Output of a DFT surrogate for known or invented materials:

Formula, Functional, Remark, Predicted gap with tail states [eV]
amorphous Si₀.₈₃Ta₀.₁₇O₂.₀₈, ML-HSE06, a learned potential made the glass, 5.60